Surrogate-model predictions

At the ML-predicted HSE level, migration of the Cr_C–v_C pair in 3C-SiC (space group No. 216) (triply positive) shows a migration barrier of 5.95 eV.

According to ML-r²SCAN, F migration by the interstitial mechanism in Nb (space group Im-3m) (bcc) has a migration barrier of 0.77 eV.